README: all listed values are machine-learned estimates of what the stated method would give and should not be cited as calculations or measurements. Some random noise has been added.

Question: For an extra Al atom between lattice sites as a nearest neighbour of a single B interstitial in SiO2, what is the neutral-pair binding energy (positive when the pair is more stable than its separate neutral parts) in ML-predicted HSE06? Answer: 2.26 eV.
Turning to the Hf monovacancy directly beside N substituting for O in HfZrO4 (Pc), the ML-predicted HSE06 neutral-pair binding energy amounts to about 2.5 eV.
ML-predicted HSE06 defect-pair binding energy for an extra vanadium atom between lattice sites and the Sn_W substitutional defect side by side in bulk 2H-WS2 (remark: all defects neutral): 1.74 eV.
Turning to Bi on the O sublattice and an extra Ti atom between lattice sites in adjacent positions in the SnO (P4/nmm) lattice, the ML-predicted HSE06 pair stabilization energy (energy saved by combining two neutral defects into a neutral complex) amounts to about 0.3 eV.
The ML-predicted HSE06 data give the neutral complex binding energy for a complex of interstitial Co and a single Fe interstitial at nearest-neighbour separation in zinc-blende ZnTe as 1.8 eV.
The pair binding energy (neutral charge states, negative if unbound) for the Li adatom next to Au occupying one W site in monolayer WSe2, according to ML-predicted HSE06, is 2.0 eV.
Applied to a defect pair in SnO2 with the N_i defect next to the C_O substitutional defect, ML-predicted HSE06 gives the neutral binding energy (referenced to the two isolated neutral defects, positive if pairing is favoured) as 4.4 eV.
This section concerns the 1NN complex of a single Bi atom replacing Ti with a single O vacancy in TiO2 (P42/mnm), whose pair stabilization energy (energy saved by combining two neutral defects into a neutral complex) in ML-predicted HSE06 is 1.42 eV.
